1. film of Os3Re on a-Al2O3: ML-r2SCAN meta-GGA (remark: a learned potential made the glass; this method failed a lab check) metal gate effective work function 4.55 eV